Ta3Si–Al2O3 interface by ML-DFT-r2SCAN (remark: a learned potential made the glass) -> unrelaxed work of separation 2.00 J/m²
Mo3Be–ZrO2 interface, interfacial oxygen 7 nm⁻² by ML-DFT-r2SCAN (remark: a learned potential made the glass) -> unrelaxed work of separation 2.78 J/m²
SiCo on amorphous HfSiO4 by ML-DFT-r2SCAN (remark: a learned potential made the glass) -> unrelaxed work of separation 0.70 J/m²
crystalline W3MoC4 on amorphous HfO2 by ML-DFT-r2SCAN (remark: a learned potential made the glass) -> unrelaxed work of separation 1.62 J/m²
Co3Y–HfO2 interface by ML-DFT-r2SCAN (remark: a learned potential made the glass) -> unrelaxed work of separation 3.07 J/m²
Ni3Zn–Al2O3 interface by ML-DFT-r2SCAN (remark: a learned potential made the glass) -> unrelaxed work of separation 1.28 J/m²
Pb3Ca on amorphous ZrO2 by ML-DFT-r2SCAN (remark: a learned potential made the glass) -> unrelaxed work of separation 1.54 J/m²
Fe3Tc on amorphous HfO2 by ML-DFT-r2SCAN (remark: a learned potential made the glass) -> unrelaxed work of separation 2.37 J/m²
PtTi–SiO2 interface by ML-DFT-r2SCAN (remark: a learned potential made the glass) -> unrelaxed work of separation 1.97 J/m²
crystalline WScN2 on amorphous HfO2 with 2 O/nm² between them by ML-DFT-r2SCAN (remark: a learned potential made the glass) -> unrelaxed work of separation 4.05 J/m²
crystalline HfTaC2 on amorphous HfO2 with 4.5 O/nm² between them by ML-DFT-r2SCAN (remark: a learned potential made the glass) -> unrelaxed work of separation 3.42 J/m²
Zr3Mg–ZrO2 interface by ML-DFT-r2SCAN (remark: a learned potential made the glass) -> unrelaxed work of separation 3.18 J/m²
crystalline V3Hf–HfSiO4 interface by ML-DFT-r2SCAN (remark: a learned potential made the glass) -> unrelaxed work of separation 3.06 J/m²
AuHf on amorphous Al2O3 by ML-DFT-r2SCAN (remark: a learned potential made the glass) -> unrelaxed work of separation 2.45 J/m²
largely disordered BaHf–HfO2 interface by ML-DFT-r2SCAN (remark: a learned potential made the glass) -> unrelaxed work of separation 2.96 J/m²
Bi3Ni–HfSiO4 interface, interfacial oxygen 4.5 nm⁻² by ML-DFT-r2SCAN (remark: a learned potential made the glass) -> unrelaxed work of separation 1.23 J/m²
crystalline Mo3TiN4–ZrO2 interface by ML-DFT-r2SCAN (remark: a learned potential made the glass) -> unrelaxed work of separation 2.19 J/m²
crystalline Zr3Nb on amorphous ZrO2 with 2 O/nm² between them by ML-DFT-r2SCAN (remark: a learned potential made the glass) -> unrelaxed work of separation 4.06 J/m²
Tl3Ta–Al2O3 interface by ML-DFT-r2SCAN (remark: a learned potential made the glass) -> unrelaxed work of separation 0.37 J/m²
crystalline Hf3TiN4–SiO2 interface by ML-DFT-r2SCAN (remark: a learned potential made the glass) -> unrelaxed work of separation 0.69 J/m²
LaPt on amorphous HfSiO4 by ML-DFT-r2SCAN (remark: a learned potential made the glass) -> unrelaxed work of separation 1.97 J/m²
Al3C–SiO2 interface by ML-DFT-r2SCAN (remark: a learned potential made the glass) -> unrelaxed work of separation 1.04 J/m²
Lu3Zn–HfSiO4 interface by ML-DFT-r2SCAN (remark: a learned potential made the glass) -> unrelaxed work of separation 3.21 J/m²
MoCa–HfSiO4 interface by ML-DFT-r2SCAN (remark: a learned potential made the glass) -> unrelaxed work of separation 2.44 J/m²
Al3Hf–Al2O3 interface by ML-DFT-r2SCAN (remark: a learned potential made the glass) -> unrelaxed work of separation 1.58 J/m²
LaSi–HfO2 interface by ML-DFT-r2SCAN (remark: a learned potential made the glass) -> unrelaxed work of separation 2.75 J/m²
Ti3Ir–HfO2 interface, interfacial oxygen 4.5 nm⁻² by ML-DFT-r2SCAN (remark: a learned potential made the glass) -> unrelaxed work of separation 4.02 J/m²
crystalline Os3Ru on amorphous HfO2 by ML-DFT-r2SCAN (remark: a learned potential made the glass) -> unrelaxed work of separation 1.64 J/m²
largely disordered MoY–ZrO2 interface by ML-DFT-r2SCAN (remark: a learned potential made the glass) -> unrelaxed work of separation 4.61 J/m²
Os3Hf on amorphous HfO2 by ML-DFT-r2SCAN (remark: a learned potential made the glass) -> unrelaxed work of separation 3.37 J/m²
crystalline Re–HfO2 interface, interfacial oxygen 4.5 nm⁻² by ML-DFT-r2SCAN (remark: a learned potential made the glass) -> unrelaxed work of separation 2.01 J/m²